# ML estimates (not first-principles results)

ML-r2SCAN gives LuGaHfO5 [P2/m] a static relative permittivity of 13.6.